Formula, Method, Remark, W_sep (unrelaxed) [J m⁻²]
"film of TaSi on a-HfSiO₄, interfacial oxygen 4.5 nm⁻²", ML-r2SCAN meta-GGA, a learned potential made the glass, 1.7
film of Al₃Ga on a-HfO₂, ML-r2SCAN meta-GGA, a learned potential made the glass, 2.0
"film of crystalline VW on a-ZrO₂, interfacial oxygen 7 nm⁻²", ML-r2SCAN meta-GGA, a learned potential made the glass, 3.2
film of crystalline Hf₃TiC₄ on a-HfO₂, ML-r2SCAN meta-GGA, a learned potential made the glass, 1.9
crystalline Hf3Zr on amorphous ZrO2 with 4.5 O/nm² between them, ML-r2SCAN meta-GGA, a learned potential made the glass, 3.8
film of largely disordered TiZr on a-HfO₂, ML-r2SCAN meta-GGA, a learned potential made the glass, 4.3
largely disordered Ba3Pt on amorphous HfO2, ML-r2SCAN meta-GGA, a learned potential made the glass, 2.5
film of crystalline YNbN₂ on a-Al₂O₃, ML-r2SCAN meta-GGA, a learned potential made the glass, 2.0
film of AgW on a-ZrO₂, ML-r2SCAN meta-GGA, a learned potential made the glass, 0.9
"film of Ni₃Sc on a-HfO₂, interfacial oxygen 7 nm⁻²", ML-r2SCAN meta-GGA, a learned potential made the glass, 3.8
film of Ba₃Ti on a-ZrO₂, ML-r2SCAN meta-GGA, a learned potential made the glass, 3.2
"film of Ti on a-ZrO₂, interfacial oxygen 7 nm⁻²", ML-r2SCAN meta-GGA, a learned potential made the glass, 3.9